Machine-learning estimates, not calculations

The complex formed by vanadium in an interstitial position and a substitutional Lu impurity at the Hf site in monoclinic HfO2 was studied in estimated HSE, where its Eb ((Lu_{Hf}–vanadium_{i})²⁻ formed from Lu_{Hf}¹⁻ + vanadium_{i}¹⁻, > 0 is attractive) equals -0.01 eV.
Ti on the Al sublattice paired with S at a site normally held by O at nearest-neighbour distance in α-Al2O3 was studied in ML-predicted HSE06, where its binding energy (positive if they attract) (between neutral defects) equals 0.26 eV.
P at a site normally held by Zr in the first coordination shell of a single W atom replacing Zr in monoclinic ZrO2 was studied in surrogate HSE06, where its complex binding energy, P_Zr(+1) + W_Zr(+1) → P_Zr–W_Zr(+2) equals 0.32 eV.
A complex of aluminum replacing a carbon atom and boron in place of one silicon atom in 4H-SiC was studied in ML-HSE06, where its reaction energy gain for Al_C(+2) + B_Si(0) → Al_C–B_Si(+2) equals 2.45 eV.
Nb at a Ca site paired with a Cu_i interstitial in alpha-CaF2 was studied in surrogate HSE06, where its complex binding energy for total charge 0 equals 1.52 eV.
The 1NN complex of one In atom in place of a host Zr atom with the Al_Zr substitutional defect in Hf0.5Zr0.5O2 in hafnia's polar orthorhombic form, with Hf and Zr in alternate (001) planes was studied in ML-HSE06, where its neutral complex dissociation energy equals 1.26 eV.
Within estimated HSE06, the nearest-neighbour configuration of a single Ni interstitial and one Te atom in place of a host C atom in diamond is found to have a binding energy (positive if they attract) (Te_C(0) + Ni_i(-1) → Te_C–Ni_i(-1)) of 2.24 eV.
The Cu_Si-Sn_Si pair in low quartz (SiO2) was studied in surrogate HSE06, where its Fermi-level-dependent binding energy at mid-gap equals 0.33 eV.
Within ML-predicted HSE06, a single C atom replacing S as a nearest neighbour of the Y-on-Mo substitution in bulk 2H-MoS2 is found to have a binding energy with pair and constituents neutral of 0.88 eV.
An Al_Si substitution next to a Pd atom occupying a Si site in c-Si was studied in ML-predicted HSE06, where its charge-conserving binding energy for Al_Si(-1) + Pd_Si(+2) → Al_Si–Pd_Si(+1) equals 1.25 eV.
A complex of La on the Ga site and W in place of one Ga atom in monoclinic Ga2O3 was studied in ML-predicted HSE06, where its stabilization energy of the pair in La_Ga(0) + W_Ga(+3) → La_Ga–W_Ga(+3) equals 0.13 eV.
The Cd_Ga-Hf_Ga pair in wurtzite GaN in P63mc was studied in estimated HSE06, where its binding energy of the pair in charge state 0 equals 0.56 eV.